# Surrogate-model predictions (not simulated directly)

Q: What does ML-DFT-r2SCAN give for Tm5P3 (P63/mcm)?
A: The intrinsic resistivity at 300 K is 77 micro-ohm cm.

Task: estimate the ML-PBEsol with spin–orbit coupling result for Ag3As (Pmm2).
Answer: intrinsic resistivity at 300 K 21 micro-ohm cm